ML-r2SCAN+rVV10 predicts that a Rh(111) coating on Nb-terminated NbB2(0001) (remark: this method failed a lab check) has a separation work of 6.16 J m-2.
ML-r2SCAN+rVV10 gives a Ni(111) coating on TiO2-terminated BaTiO3(001) (remark: this method failed a lab check) a separation work of 1.78 J m-2.